Machine-learning estimates.

Calculations on Ba$_{24}$Zr$_5$WO$_{36}$ in P$\bar{3}$ with ML-r2SCAN meta-GGA yield an IR intensity summed over all modes of 35004 km/mol.
With ML-r2SCAN+rVV10 and r2SCAN, we obtain for K2GeSe4 in C2/m an IR intensity summed over all modes of 705 km/mol.
Calculations on Ru2GdBiO6 in C2/m with ML-r2SCAN+U and HSE06 yield an IR intensity summed over all modes of 9774 km/mol.
Calculations on MgHgS2 in Pmc21 with ML-r2SCAN+rVV10 and r2SCAN yield an IR intensity summed over all modes of 1401 km/mol.